1. BeFe2Si (No. 139), neutral vacancy on the silicon sublattice (V(Si)), Si-rich: ML-r2SCAN energy of formation 2.65 eV